Machine-learning estimates, not calculations

Calculations on oxygen-vacancy-assisted migration of oxygen-site phosphorus in corundum aluminum oxide (q = -1) with surrogate HSE06 yield a migration barrier of 4.93 eV.